{"formula": "Ga3RhYGe", "sg": "P2/m, #10", "xc": "ML-r2SCAN meta-GGA", "VLT (10 nm film) [%]": 20}
{"formula": "C3IrCd2", "sg": "P4/mmm, #123", "xc": "ML-r2SCAN meta-GGA", "VLT (10 nm film) [%]": 38}
{"formula": "YbAlCd", "sg": "Pnma", "xc": "ML-r2SCAN meta-GGA", "VLT (10 nm film) [%]": 20}
{"formula": "GaRh2Ni2", "sg": "Cmce, #64", "xc": "ML-r2SCAN meta-GGA", "VLT (10 nm film) [%]": 18}
{"formula": "BiHf2TeO8", "sg": "Cmmm", "xc": "ML-r2SCAN meta-GGA", "VLT (10 nm film) [%]": 89}
{"formula": "Rh4Fe", "sg": "I4/m", "xc": "ML-r2SCAN meta-GGA", "VLT (10 nm film) [%]": 10}
{"formula": "AlCr2Zr2", "sg": "P4/mbm, #127", "xc": "ML-r2SCAN meta-GGA", "VLT (10 nm film) [%]": 20}
{"formula": "CuRhLiSb", "sg": "Pmma, #51", "xc": "ML-r2SCAN meta-GGA", "VLT (10 nm film) [%]": 44}
{"formula": "Pt2Ag3Ca", "sg": "C2/m, #12", "xc": "ML-r2SCAN meta-GGA", "VLT (10 nm film) [%]": 30}
{"formula": "Au3Sr2Ge", "sg": "Pmm2, #25", "xc": "ML-r2SCAN meta-GGA", "VLT (10 nm film) [%]": 41}
{"formula": "RuSn3In3La5Sr3", "sg": "R-3m, #166", "xc": "ML-r2SCAN meta-GGA", "VLT (10 nm film) [%]": 25}
{"formula": "RuNi2Te6", "sg": "C2/m", "xc": "ML-r2SCAN meta-GGA", "VLT (10 nm film) [%]": 22}
{"formula": "SrGe", "sg": "Cmcm, #63", "xc": "ML-r2SCAN meta-GGA", "VLT (10 nm film) [%]": 31}
{"formula": "CaZn2In", "sg": "Pmma", "xc": "ML-r2SCAN meta-GGA", "VLT (10 nm film) [%]": 20}
{"formula": "AgRh4Ba2Sb3", "sg": "P-4m2, #115", "xc": "ML-r2SCAN meta-GGA", "VLT (10 nm film) [%]": 33}
{"formula": "Ga2Zn2La3N3", "sg": "I4/mmm, #139", "xc": "ML-r2SCAN meta-GGA", "VLT (10 nm film) [%]": 40}
{"formula": "AlRhPtY2", "sg": "Imm2, #44", "xc": "ML-r2SCAN meta-GGA", "VLT (10 nm film) [%]": 35}
{"formula": "ZnIrMn2", "sg": "Cmcm, #63", "xc": "ML-r2SCAN meta-GGA", "VLT (10 nm film) [%]": 18}
{"formula": "Ca3Hf2ZrAs6", "sg": "C2/m", "xc": "ML-r2SCAN meta-GGA", "VLT (10 nm film) [%]": 39}
{"formula": "BiAu6NiBa2", "sg": "C2/m, #12", "xc": "ML-r2SCAN meta-GGA", "VLT (10 nm film) [%]": 31}
{"formula": "SnZr4Ge3Sb4", "sg": "R3m, #160", "xc": "ML-r2SCAN meta-GGA", "VLT (10 nm film) [%]": 19}
{"formula": "IrSrP", "sg": "P-6m2, #187", "xc": "ML-r2SCAN meta-GGA", "VLT (10 nm film) [%]": 39}
{"formula": "PdFeNb2Sc5", "sg": "C2/c, #15", "xc": "ML-r2SCAN meta-GGA", "VLT (10 nm film) [%]": 24}
{"formula": "Pt5Zn6V17Ta", "sg": "P-3m1, #164", "xc": "ML-r2SCAN meta-GGA", "VLT (10 nm film) [%]": 15}
{"formula": "Sc6In2OC", "sg": "Fm-3m", "xc": "ML-r2SCAN meta-GGA", "VLT (10 nm film) [%]": 23}
{"formula": "Zr2Sn3", "sg": "Immm, #71", "xc": "ML-r²SCAN+rVV10", "VLT (10 nm film) [%]": 20}
{"formula": "BiPtGa", "sg": "P21/c", "xc": "ML-r2SCAN meta-GGA", "VLT (10 nm film) [%]": 21}
{"formula": "BaCu4Ge3", "sg": "P4/mmm", "xc": "ML-r2SCAN meta-GGA", "VLT (10 nm film) [%]": 44}
{"formula": "Nb3NiRh2GaAl2", "sg": "Amm2", "xc": "ML-r2SCAN meta-GGA", "VLT (10 nm film) [%]": 15}
{"formula": "FeAl3Ca2", "sg": "Pmm2, #25", "xc": "ML-r2SCAN meta-GGA", "VLT (10 nm film) [%]": 27}
{"formula": "Sc4SiS3", "sg": "I4/mmm, #139", "xc": "ML-r2SCAN meta-GGA", "VLT (10 nm film) [%]": 44}
{"formula": "PtRuMoV", "sg": "Pm-3m, #221", "xc": "ML-r2SCAN meta-GGA", "VLT (10 nm film) [%]": 9}